Please note that all values here are machine-learned estimates of the indicated method's results, not actual calculations or measurements. Some random noise has been added.

Estimated DFT (r2SCAN) interface segregation energy (referenced to the dopant inside the semiconductor, negative if the best interface site attracts it) for the Na interstitial at the junction of CaSi (CrB type) and Ge (110) (remark: an idealized interface): about -0.6 eV.
Our estimated DFT (r2SCAN) estimate of the segregation energy (best interface site versus semiconductor bulk, negative values favour pile-up) for a single N atom replacing Si at the SiGe (001) face beneath a layer of a-La0.9Ga0.1O1.5 (remark: an idealized interface; a learned potential made the glass) is about -1.4 eV.
Our estimated DFT (r2SCAN) estimate of the dopant segregation energy (positive if the dopant prefers the semiconductor interior to every interface site) for one B atom in an interstitial position at the boundary between Si (111) and a film of WP2 (remark: an idealized interface) is -4.09 eV.
For the solute segregation energy (energy with the dopant at its preferred interface site less that with it in the semiconductor) for the Ta_i defect at the interface of Ni3Sn4 on Si (001) (remark: an idealized interface), the estimated DFT (r2SCAN) value is -2.48 eV.
Using estimated DFT (r2SCAN), we find that the best-site segregation energy (interface minus semiconductor interior) for an extra Cr atom between lattice sites at the plane of contact between RhGe (MnP type) and Ge (001) (remark: an idealized interface) is -2.8 eV.
Estimated DFT (r2SCAN) predicts the segregation energy (minimum dopant energy over interface sites minus its energy within the semiconductor) for a single vanadium interstitial in the interfacial region of a-Ta0.7Ga0.3O2.2/Si (001) (remark: an idealized interface; a learned potential made the glass) to be about 0.4 eV.
Here the segregation energy (final minus initial energy as the dopant leaves the semiconductor interior for the best interface site) for the BaGe6 (relaxed from COD 4341768)/Si (110) heterointerface hosting one W atom in an interstitial position (remark: an idealized interface) is given by estimated DFT (r2SCAN) as -0.7 eV.
Modelling an interstitial F atom in the interfacial region of Sc3RuC4/Si (110) (remark: an idealized interface) with estimated DFT (r2SCAN), one finds that the interface segregation energy is -2.7 eV.
The value we adopt for the estimated DFT (r2SCAN) interface segregation energy of the ScPd3/Si (111) interface with one Al atom in place of a host Si atom (remark: an idealized interface) is -1.4 eV.
The estimated DFT (r2SCAN) bulk-to-interface segregation energy for the N interstitial at the junction of Ni3Ge (Cu3Au type) and Si (110) (remark: an idealized interface) is -1.48 eV.
Result for As at a site normally held by Ge at the Ge (001) face beneath a layer of Zr2Si (remark: an idealized interface), estimated DFT (r2SCAN) level, best-site segregation energy: -1.42 eV.
The estimated DFT (r2SCAN) value of the bulk-to-interface segregation energy for As on the Si sublattice at the plane of contact between ScNi and Si (001) (remark: an idealized interface) is -1.2 eV.
In estimated DFT (r2SCAN), the interface segregation energy (lowest-energy interface site minus semiconductor bulk site) associated with Bi at a site normally held by Si located at the SiGe (001)/Mo2C boundary (remark: an idealized interface) is -0.9 eV.
